# A fitted model's guesses for known or invented materials

| Crystal | Space group | System | Theory | Remark | ε(+/0) − E_v [eV] |
|---|---|---|---|---|---|
| GeZrO4 | Cmmm | Zr vacancy | ML-r²SCAN with HSE06 band edges | further charges may be stable | 1.0 |
| rubidium cadmium chloride | Pnma, orthorhombic | substitutional cobalt on the cadmium site (Co_Cd) | ML-HSE06 | further charges may be stable | 0.8 |
| HfZr2O6 | I41/amd, tetragonal | hafnium-on-zirconium antisite defect (Hf_Zr) | ML-HSE06 | further charges may be stable | 0.7 |
| YSc3O6 | P21/m, monoclinic | substitutional zirconium on the scandium site (Zr_Sc) | ML-HSE06 | further charges may be stable | 4.2 |
| CuHg2InS4 | Pmn21, orthorhombic | hydrogen interstitial (H_i) | ML-r²SCAN with HSE06 band edges | further charges may be stable | 0.7 |
| CuInSe2 | I-42d | Cr on Cu's site | ML-HSE06 | further charges may be stable | 0.6 |
| C6H2N3O7Tl | P21/c, monoclinic | oxygen self-interstitial (O_i) | ML-r²SCAN with HSE06 band edges | further charges may be stable | 0.7 |
| BaMgS2 | Pnma, orthorhombic | substitutional chlorine on the sulfur site (Cl_S) | ML-HSE06 | further charges may be stable | 3.1 |
| boron phosphide | F-43m, cubic | substitutional silicon on the boron site (Si_B) | ML-HSE06 | further charges may be stable | 1.9 |
| MgCd3Te4 | P-43m, cubic | substitutional lithium on the magnesium site (Li_Mg) | ML-HSE06 | further charges may be stable | 0.1 |
| Sr3RuO5 | Pnma, orthorhombic | vacant oxygen site (Va_O) | ML-HSE06 | further charges may be stable | 1.2 |
| Ag2HfTe3 | C2/m, monoclinic | hafnium self-interstitial (Hf_i) | ML-r²SCAN with HSE06 band edges | further charges may be stable | 0.8 |